compound & theory & remark & density ρ [g cm⁻³] \\
\hline
melt-quenched amorphous Ga-doped SiO$_{2}$ (6 cation % Ga) & ML-r²SCAN+rVV10 & a learned potential made the glass & 2.3 \\